About these data: all values are estimated by a machine-learned model of the named method and are neither calculated nor measured. Some random noise has been added.

System: interstitial S located at the SiGe(110)/ZrGe boundary (remark: an idealized interface); functional: ML-r2SCAN; interfacial segregation energy: about -3.23 eV.
System: the Mo(110)/BaO-ended BaTiO3(001) (cubic perovskite structure) junction incorporating an amount of H equivalent to 0.89 ML (remark: not checked against measurements); functional: ML-r2SCAN; work of separation after relaxation: 0.5 J/m2.
With ML-HSE06, the neutral binding energy (referenced to the two isolated neutral defects, positive if pairing is favoured) for a single Ti atom replacing Be and the Si-on-O substitution on neighbouring sites in wurtzite BeO is 3.4 eV.
We report the ML-HSE06 binding energy for a defect pair in wurtzite AlN with one Cl atom in place of a host N atom next to a vacant Al site (remark: all defects neutral) as 7.42 eV.
Modelling Rh(001) on CaTiO3(100) (orthorhombic perovskite structure) with 12.3 atoms of N per square nanometre where the two meet (remark: not checked against measurements) with ML-r2SCAN, one finds that the relaxed work of separation (cost per unit area of detaching the film, with the impurity on the more favourable face) is about 0.08 J/m2.
Going by ML-r2SCAN, the separation energy per unit area (after relaxation, impurity kept on the side that minimizes the energy) for the Sn(100)/Mo5Si3(101) (W5Si3 structure) interface after the addition of H at a coverage of 0.58 ML (remark: not checked against measurements) should be about 0.9 J/m².
For the interfacial work of separation for the Ni(111)/rock salt-type ZrN(110) boundary decorated with a sheet density of 9.0e14 Cl atoms per cm² (remark: not checked against measurements), the ML-r2SCAN value is about 0.2 J/m².
System: the 1NN complex of an added Ag atom on top of the layer with Si at a site normally held by W in monolayer WSe2; functional: ML-HSE06; pair binding energy (neutral charge states, negative if unbound): 2.0 eV.
Checked the ML-HSE06 binding energy (neutral pair relative to its separate neutral parts, positive if bound) for the first-neighbour pair formed by substitutional C on the Zn site and an interstitial F atom in zinc-blende ZnS and got 3.41 eV.
This section concerns the H interstitial next to the Mn-on-Si substitution in Si2N2O, whose pair dissociation energy (energy needed to split the neutral pair into isolated neutral defects) in ML-HSE06 is 4.7 eV.
The short answer is that the ML-r2SCAN work of separation (relaxed separated slabs minus the joined interface, per unit area, with the impurity on its preferred side) for Sn(100) deposited over a sheet density of 9.8e14 H atoms per cm² on CoSi2(111) (fluorite structure) (remark: not checked against measurements) is 0.2 J/m².
Note that the ML-r2SCAN interface segregation energy (referenced to the dopant inside the semiconductor, negative if the best interface site attracts it) for Be on the Si sublattice sitting between the amorphous Nb2O5 film and the Si(001) surface (remark: an idealized interface; a learned potential made the glass) is -2.4 eV.
As for a single W atom replacing Si in the first coordination shell of the Au interstitial in Si, the pair binding energy (energy of the isolated neutral defects minus that of the neutral pair) with ML-HSE06 comes out at 3.67 eV.
Note that the ML-HSE06 binding energy (separated minus paired, all defects neutral) for the nearest-neighbour pair of As on the Ti sublattice and substitutional Mo on the Sr site in SrTiO3 is 0.35 eV.
[ML-r2SCAN] The bulk-to-interface segregation energy for Mo on Si(110) with one B atom in an interstitial position at the interface (remark: an idealized interface) is -3.8 eV.
Turning to the Lu3Si5 (AlB2 type with ordered vacancies)/Ge(110) heterointerface hosting substitutional Be on the Ge site (remark: an idealized interface), the ML-r2SCAN dopant segregation energy (best interface site relative to the semiconductor interior, negative if the interface is preferred) amounts to -0.7 eV.
